monoclinic K₁₆LuSc₇F₄₀ (potassium lutetium scandium fluoride) [Cm] by ML-HSEsol -> estimated energy band gap 8.3 eV
rhombohedral CsSbF₆ [R3̄] by ML-HSE06 -> estimated energy band gap 7.8 eV
trigonal CaMnSe₂ (calcium manganese selenide) [P3̄m1] by ML-HSE06 -> estimated energy band gap 2.7 eV
Li2EuGeSe4 [C2/m] by an ML model of an optimally tuned hybrid with spin-orbit coupling -> estimated energy band gap 1.6 eV
triclinic Tl₂₁Cr₈F₄₅ (thallium chromium fluoride) [P1] by ML-HSE06 -> estimated energy band gap 2.9 eV
rhombohedral Cu₂Ni₃HfS₈ (copper nickel hafnium sulfide) [R3̄m] by ML-HSE06 -> estimated energy band gap 0.0 eV
monoclinic B₁₀H₁₃AtO₂ [P2₁] by ML-HSE06 -> estimated energy band gap 4.7 eV
double perovskite NbTmBa₂O₆ by ML-DD-r2SCANH with spin-orbit coupling (remark: 4f levels left out) -> estimated energy band gap 5.3 eV